Approximate values from a learned model

Calculations on orthorhombic Ca1 S5 Ti2 (space group Cmmm) with ML-r²SCAN shifted to the HSE06 gap yield a predicted onset energy in excess of the band gap E$_{g}$ of 0.24 eV. Calculations on cubic H7 Li1 N4 O2 (space group I23) with ML-r²SCAN+rVV10 shifted to the HSE06 gap yield a predicted onset energy in excess of the band gap E$_{g}$ of 0.12 eV. Calculations on In2CuPdO6 (space group R-3) with ML-r²SCAN+U shifted to the HSE06 gap yield a predicted onset energy in excess of the band gap E$_{g}$ of 0.15 eV. Calculations on monoclinic H18 O1 Se18 (space group P2$_{1}$) with ML-r²SCAN+rVV10 shifted to the HSE06 gap yield a predicted onset energy in excess of the band gap E$_{g}$ of 0.10 eV. Calculations on BaAl2C2 (space group I4/mcm) with ML-r²SCAN shifted to the HSE06 gap yield a predicted onset energy in excess of the band gap E$_{g}$ of 0.66 eV. Calculations on orthorhombic C1 Ca2 N4 Th1 (space group Pmn2$_{1}$) with ML-r²SCAN shifted to the HSE06 gap yield a predicted onset energy in excess of the band gap E$_{g}$ of 0.43 eV. Calculations on trigonal Al1 F1 Se1 (space group P3m1) with ML-r²SCAN+rVV10 shifted to the HSE06 gap yield a predicted onset energy in excess of the band gap E$_{g}$ of 0.42 eV. With ML-r²SCAN shifted to the HSE06 gap, we obtain for monoclinic H2 Na3 O6 Y1 (space group P2$_{1}$/m) a predicted onset energy in excess of the band gap E$_{g}$ of 0.16 eV.